Estimates, from a fitted model

Each compound, then its ML-estimated lattice thermal conductivity κ_L [W/(m K)]
Sr7Al4P9, 1.9
La$_{0.89}$Fe$_{4}$Pt$_{0.02}$Sb$_{12}$, 1.5
Ti$_{3}$Si$_{0.9}$Ge$_{0.1}$C$_{2}$ (P6$_{3}$/mmc), 13
Y$_{6}$FeBi$_{2}$, 2.9
Mo$_{15}$O$_{19}$ (P6$_{3}$/m), 9
SrZn2Bi2, 1.8
Rb$_{2}$SnAs$_{0.4}$Sb$_{1.6}$ (Ibam), 0.64
Sb$_{6}$CuRu, 2.1
Tl2Ga3Ag3Sb2Se10, 0.38
Ba$_{3}$GaSb$_{3}$, 0.8
CeSb$_{12}$Ni$_{4}$, 2.1
WGeSn, 5.1